Machine-learning estimates, not calculations

| compound | space group | system | theory | remark | result |
|---|---|---|---|---|---|
| alpha-quartz SiO2 | - | Y on the Si sublattice next to As substituting for Si | ML-estimated HSE06 | shallow levels aren't counted | transition level below conduction band (+1/0) 6.66 eV |
| monoclinic ZrO2 | - | first-neighbour pair formed by Li occupying one Zr site and a single Cl atom replacing O | estimated HSE06 | shallow levels aren't counted | ε(+2/0) measured down from the conduction band edge 4.35 eV |
| α-Al2O3 | - | Be at an interstitial site with a vacancy left by a missing O atom as its nearest neighbour | ML-predicted HSE06 | - | binding energy (attraction positive) for v_O(+2) + Be_i(+2) → v_O–Be_i(+4) -1.11 eV |
| fluorite CeO2 | - | complex of a Ga_Ce substitution and a nitrogen interstitial | ML-HSE06 | shallow levels aren't counted | transition level above valence band (+4/+2) 1 eV |
| sinoite (Si2N2O) | - | complex of a vacancy on the O sublattice and S substituting for N at nearest-neighbour separation | estimated HSE06 | shallow levels aren't counted | E(+1/0) − E_VBM 4.54 eV |
| monoclinic HfO2 | - | Cr interstitial next to a Cu atom at an interstitial site | estimated HSE06 | shallow levels aren't counted | +2/+1 ionization level above the VBM 3.4 eV |
| Si | Fd-3m | Zr migration by the interstitial mechanism, diamond-cubic, charge 0 | ML-estimated r2SCAN | - | migration energy 2.28 eV |
| wurtzite AlN | - | single Hf atom replacing Al paired with the Ni interstitial at nearest-neighbour distance | ML-estimated HSE06 | shallow levels aren't counted | +1/0 charge-state transition energy above the VBM 4.54 eV |
| diamond-cubic Ge | Fd-3m | O_Ge substitutional defect next to a single Y atom replacing Ge | estimated HSE06 | shallow levels aren't counted | E(+1/0) − E_VBM 0.36 eV |
| zinc-blende GaAs | - | interstitial Cu in the first coordination shell of an interstitial F atom | ML-predicted HSE06 | - | complex binding energy for total charge 0 0.56 eV |
| LiTaO3 | - | 0 state of interstitially diffusing Si, rhombohedral | ML-HSE06 | - | hopping barrier for long-range diffusion 1.07 eV |
| β-Ga2O3 | - | Y-on-Ga substitution next to a single Fe atom replacing Ga | ML-estimated HSE06 | - | binding energy (positive if they attract) (Fe_Ga(-1) + Y_Ga(0) → Fe_Ga–Y_Ga(-1)) 0.12 eV |
| zinc-blende ZnTe | - | nearest-neighbour configuration of the Zn vacancy and a single Hf atom replacing Zn | surrogate HSE06 | - | binding energy (positive if they attract) (Fermi level at the valence band's top) 0.59 eV |
| 2H-WSe2 | P63/mmc | complex of In in place of one W atom and Si replacing a W atom | ML-estimated HSE06 | - | fixed-charge binding energy (q = -3) -0.45 eV |
| 4H-SiC | P63mc | Al substituting for Si paired with Cl on the C site | ML-estimated HSE06 | - | binding energy (positive if they attract) (Al_Si(-1) + Cl_C(0) → Al_Si–Cl_C(-1)) 0.91 eV |
| tetragonal SrTiO3 | - | single Sr vacancy paired with the Cl_O substitutional defect at nearest-neighbour distance | ML-HSE06 | shallow levels aren't counted | energy of the +1/-1 transition below the conduction band bottom 2.74 eV |
| wurtzite GaN | P63mc | empty Ga lattice site in the first coordination shell of the S_N substitutional defect | ML-estimated HSE06 | - | binding energy associated with S_N(+1) + v_Ga(-3) → S_N–v_Ga(-2) 2.9 eV |
| HfZrO4 | Pc | La_Zr-Sb_Zr complex, an ordered alloy | ML-estimated HSE06 | - | stabilization energy of the pair in La_Zr(-1) + Sb_Zr(-2) → La_Zr–Sb_Zr(-3) -0.08 eV |
| 2H-MoS2 | - | Cl on S's site next to Mn on Mo's site | ML-HSE06 | shallow levels aren't counted | thermodynamic +1/0 level above the valence band 0.24 eV |
| wurtzite ZnO | - | complex of interstitial H and a N interstitial | ML-predicted HSE06 | shallow levels aren't counted | +1/0 ionization level above the VBM 0.75 eV |
| bixbyite In2O3 | Ia-3 | nearest-neighbor pair of S replacing an O atom and Na in place of one In atom | ML-estimated HSE06 | shallow levels aren't counted | thermodynamic 0/-2 level above the valence band 2.44 eV |
| SiGe, ordered as zinc blende (the real alloy is random) | - | 1NN complex of an interstitial H atom with one Si atom in an interstitial position | ML-predicted HSE06 | - | binding energy (positive if they attract) (H_i(-1) + Si_i(0) → H_i–Si_i(-1)) 1.25 eV |
| ZrSiO4 | I41/amd | Hf on the Zr sublattice and a single Mo atom replacing Zr on neighbouring sites | ML-estimated HSE06 | - | binding energy in the neutral charge state 0.04 eV |
| beta-Si3N4 | P63/m | O interstitial beside Zn replacing a Si atom | surrogate HSE06 | - | binding energy evaluated at the conduction band's bottom -1.38 eV |